CaAlZnSi₂HO₈ (C2/c) | ML-r2SCAN+rVV10 | bulk modulus K 126 GPa
CuScS₂ (P3m1), Sb-for-S substitution, at the defect's most favorable μ limit | ML-r2SCAN with HSE06 band edges (remark: further charges may be stable) | E_form (EF at midgap) 1.60 eV
silver tantalate (R3̄) | ML-r²SCAN | effective mass of electrons 0.70 m_e
Sc7Ga7Sn2S10 (Cmcm), (100) surface | ML-r²SCAN | workfunction 4.15 eV